# Neural-network predictions for materials that may not exist

## Al0.875Ga0.125Sb/In0.375Al0.625As on In0.25Ga0.75As(001)
ML-HSE06 + spin-orbit coupling results
remark: this method failed a lab check
valence-band offset (Al0.875Ga0.125Sb minus In0.375Al0.625As): 0.97 eV

## In0.875Ga0.125As/In0.625Ga0.375As0.5P0.5 on InP(001)
ML-HSE06 + spin-orbit coupling results
remark: this method failed a lab check
valence-band offset (In0.875Ga0.125As minus In0.625Ga0.375As0.5P0.5): 0.27 eV

## ZnSeTe (12.5% Te)/GaAsP (43.75% P) heterojunction, coherently strained to (001)-oriented AlP
ML-HSE06 + spin-orbit coupling results
remark: this method failed a lab check
valence-band offset (ZnSe0.875Te0.125 minus GaAs0.5625P0.4375): -0.38 eV

## In0.4375Ga0.5625As0.25P0.75/In0.125Al0.375Ga0.5As0.625Sb0.375 heterojunction, coherently strained to (001)-oriented GaAs
ML-HSE06 + spin-orbit coupling results
remark: this method failed a lab check
valence-band offset (In0.4375Ga0.5625As0.25P0.75 minus In0.125Al0.375Ga0.5As0.625Sb0.375): -0.73 eV

## MgS0.625Se0.125Te0.25/InP on InP(001)
ML-HSE06 + spin-orbit coupling results
remark: this method failed a lab check
valence-band offset (MgS0.625Se0.125Te0.25 minus InP): -0.71 eV

## InAlAs (50% In)/GaAsSb (81.25% Sb) heterojunction, coherently strained to (001)-oriented InP0.75Sb0.25
ML-HSE06 + spin-orbit coupling results
remark: this method failed a lab check
valence-band offset (In0.5Al0.5As minus GaAs0.1875Sb0.8125): -0.71 eV

## AlAs0.75P0.25/ZnS0.625Se0.0625Te0.3125 on ZnSe(110)
ML-HSE06 + spin-orbit coupling results
remark: this method failed a lab check
valence-band offset (AlAs0.75P0.25 minus ZnS0.625Se0.0625Te0.3125): 0.10 eV

## AlAsP (75% P)/GaAsP (18.75% P) heterojunction, coherently strained to (110)-oriented GaAs
ML-HSE06 + spin-orbit coupling results
remark: this method failed a lab check
valence-band offset (AlAs0.25P0.75 minus GaAs0.8125P0.1875): -0.76 eV

## In0.4375Ga0.5625As0.9375Sb0.0625/In0.4375Ga0.5625As0.75Sb0.25 heterojunction, coherently strained to (001)-oriented In0.25Ga0.75As
ML-HSE06 + spin-orbit coupling results
remark: this method failed a lab check
valence-band offset (In0.4375Ga0.5625As0.9375Sb0.0625 minus In0.4375Ga0.5625As0.75Sb0.25): -0.25 eV

## HgCdS (50% Hg)/SiGe (37.5% Ge) heterojunction, coherently strained to (001)-oriented Si0.25Ge0.75
ML-HSE06 + spin-orbit coupling results
remark: this method failed a lab check
valence-band offset (Hg0.5Cd0.5S minus Si0.625Ge0.375): -0.86 eV

## SiGe (53.125% Ge)/InP heterojunction, coherently strained to (110)-oriented GaAs
ML-HSE06 + spin-orbit coupling results
remark: this method failed a lab check
valence-band offset (Si0.46875Ge0.53125 minus InP): 0.44 eV

## InAsP (93.75% P)/In0.8125Ga0.1875As0.5P0.5 heterojunction, coherently strained to (001)-oriented InP
ML-HSE06 + spin-orbit coupling results
remark: this method failed a lab check
valence-band offset (InAs0.0625P0.9375 minus In0.8125Ga0.1875As0.5P0.5): -0.22 eV